Machine-learning estimates, not calculations

When HgPo (100) on an AlGaN₂ (010) [wurtzite (10-10)] substrate is calculated with surrogate r2SCAN+rVV10 (remark: this method failed a lab check: work of separation), the work per unit area to separate the interface into two free surfaces is 1.01 J m-2.
When CuAl (101̄) on a TiB (101) substrate is calculated with surrogate r2SCAN+rVV10, the work per unit area to separate the interface into two free surfaces is 3.88 J m-2.
We ran surrogate r2SCAN+rVV10 on PdSi (011) on a MgS (100) substrate (remark: this method failed a lab check: work of separation) and found that its work per unit area to separate the interface into two free surfaces is 0.65 J m-2.
We ran surrogate r2SCAN+rVV10 on NbPd₃ (101) on a Ta₄N₅ (100) substrate and found that its work per unit area to separate the interface into two free surfaces is 3.89 J m-2.
When Co₂MnSi (111) on a CuInO₂ (011̄2) substrate is calculated with surrogate r2SCAN+rVV10 (remark: this method failed a lab check: work of separation), the work per unit area to separate the interface into two free surfaces is 2.2 J m-2.
When BaB₂Se₆ (001) on a NaCl (110) substrate is calculated with surrogate r2SCAN+rVV10, the work per unit area to separate the interface into two free surfaces is 0.24 J m-2.
When ZrNi₃ (101̄0) on a TiGe₂ (010) substrate is calculated with surrogate r2SCAN+rVV10, the work per unit area to separate the interface into two free surfaces is 3.44 J m-2.
When P-4m2 AlInAs2(100) [zincblende (110)] on Ima2 Ba2In2O5(100) is calculated with surrogate r2SCAN+rVV10, the work per unit area to separate the interface into two free surfaces is 2.64 J m-2.
We ran surrogate r2SCAN+rVV10 on a Sr (001) coating on Pd-terminated PdCoO₂ (0001) (remark: this method has passed no lab check, and failed one on pairs that react) and found that its reversible work per unit area to separate the interface into two free surfaces is 2.71 J m-2.
When Fm-3m TbTe(100) on Fdd2 Ba3P4(110) is calculated with surrogate r2SCAN+rVV10 (remark: this method failed a lab check: work of separation), the work per unit area to separate the interface into two free surfaces is 0.73 J m-2.
When BaSnO₃ (100) on a LiAlSi (100) substrate is calculated with surrogate r2SCAN+rVV10, the work per unit area to separate the interface into two free surfaces is 3.24 J m-2.
When YbSi₂ (101̄1) on a Mg₂Si (111) substrate is calculated with surrogate r2SCAN+rVV10 (remark: this method failed a lab check: work of separation), the work per unit area to separate the interface into two free surfaces is 0.87 J m-2.
We ran surrogate r2SCAN+rVV10 on P4/mbm V3B2(110) on Pm-3m YZn(110) and found that its work per unit area to separate the interface into two free surfaces is 3.43 J m-2.
When ScB₁₂ (111) on a rhombohedral LaAlO₃ (0001) substrate is calculated with surrogate r2SCAN+rVV10 (remark: this method failed a lab check: work of separation), the work per unit area to separate the interface into two free surfaces is 1.72 J m-2.
When R-3m BaNiF6(10-10) on I-42d CuAlTe2(110) is calculated with surrogate r2SCAN+rVV10, the work per unit area to separate the interface into two free surfaces is 0.79 J m-2.
We ran surrogate r2SCAN+rVV10 on P63/mmc Tb(0001) on P-3m1 Ta2C(01-11) and found that its work per unit area to separate the interface into two free surfaces is 3.11 J m-2.
We ran surrogate r2SCAN+rVV10 on Cu₂O (110) on a Ba₂ZrO₄ (001) substrate and found that its work per unit area to separate the interface into two free surfaces is 1.67 J m-2.
When Ta₂AlC (0001) on a Li₂S (111) substrate is calculated with surrogate r2SCAN+rVV10 (remark: this method failed a lab check: work of separation), the work per unit area to separate the interface into two free surfaces is 1.09 J m-2.
We ran surrogate r2SCAN+rVV10 on ScB₂ (101̄1) on a NbIr (101) substrate and found that its work per unit area to separate the interface into two free surfaces is 4 J m-2.
We ran surrogate r2SCAN+rVV10 on Pm-3m BaMoO3(100) on P-4m2 Ga2AsP(112) [zincblende (110)] (remark: this method failed a lab check: work of separation) and found that its work per unit area to separate the interface into two free surfaces is 0.88 J m-2.
We ran surrogate r2SCAN+rVV10 on CaS (100) on a MgAl₂O₄ (100) substrate and found that its work per unit area to separate the interface into two free surfaces is 1.5 J m-2.
When Fm-3m Mg2Sn(110) on Pnma GdScO3(001) is calculated with surrogate r2SCAN+rVV10, the work per unit area to separate the interface into two free surfaces is 1.28 J m-2.
We ran surrogate r2SCAN+rVV10 on SrNb₄O₆ (001) on a Ba₃MgNb₂O₉ (101̄2) substrate (remark: this method failed a lab check: work of separation) and found that its work per unit area to separate the interface into two free surfaces is 1.04 J m-2.
We ran surrogate r2SCAN+rVV10 on R-3m GaGeTe(0001) on I41/a SrWO4(101) and found that its work per unit area to separate the interface into two free surfaces is 0.3 J m-2.